Machine-learning estimates, not calculations

Calculations on a complex of substitutional Ag on the Al sublattice and Zr in place of one Al atom in α-Al2O3 with ML-HSE06 (remark: shallow levels aren't counted) yield a +1/0 level, VBM-referenced of 0.91 eV.
With estimated HSE06, we obtain for Se on O's site next to Zr on Si's site in hafnon, HfSiO4 (remark: shallow levels aren't counted) a transition level for +1/0 relative to the VBM of 1.98 eV.
Calculations on an O atom at an interstitial site beside P at a C site in diamond with estimated HSE06 yield a binding energy at E_F = the conduction band's bottom of 2.75 eV.
Calculations on the Hf_Ga-Na_Ga complex in beta-Ga2O3 (C2/m) with ML-predicted HSE06 yield a binding energy of the complex formed via Hf_Ga(+1) + Na_Ga(0) → Hf_Ga–Na_Ga(+1) of 0.29 eV.
With ML-predicted HSE06, we obtain for Lu_int with charge +3 in CaF2 (fluorite-type) a long-range migration barrier of 2.86 eV.
With estimated HSE06, we obtain for a complex of a substitutional Si atom and an interstitial vanadium atom in diamond-cubic germanium (remark: shallow levels aren't counted) a (0/+1) CTL above the VBM of 0.64 eV.
With surrogate HSE06, we obtain for Ba at a Be site next to Ga at a Be site in wurtzite BeO a charge-neutral pair binding energy of 0.33 eV.
With surrogate HSE06, we obtain for interstitial F next to a Li_i interstitial in low quartz (SiO2) a charge-conserving binding energy for F_i(-1) + Li_i(-1) → F_i–Li_i(-2) of -0.19 eV.